## amorphous Zr–Y–Ga–Si–O (12.3 at.% Zr, 10.1 at.% Y, 7.2 at.% Ga, 6.5 at.% Si and 63.8 at.% O)
ML-r2SCAN with HSE06's shift results
remark: a learned potential made the glass; this method failed a lab check
predicted Tauc gap: 5.40 eV

## C10H22O2Sn (P-1)
ML-r2SCAN results
mean linear thermal expansion at 300 K: 27.0 ppm/K

## Rh2Ni (Cmmm)
ML-r2SCAN results
shear modulus: 124 GPa

## Zn0.1875Cd0.8125Se/In0.5Al0.5As0.75P0.25 heterojunction grown on In0.375Al0.625As(001)
ML-HSE06 + SOC results
remark: this method failed a lab check
electron barrier from the first layer into the second: 0.70 eV

## CaNi2FeV3O12 (Imma, no. 74)
ML-HSE06 results
predicted band gap: 3.21 eV

## MoPaBaO6 (P-31c, no. 163)
ML-HSE06 results
predicted band gap: 1.61 eV

## NbGe2 on InAs(110)
ML-r2SCAN results
interface energy: 1.16 J/m²

## I-42d AgAlS2(110) on Pnma SrHfO3(001)
ML-r2SCAN+rVV10 results
remark: this method failed a lab check
work of separation: 1.66 J/m²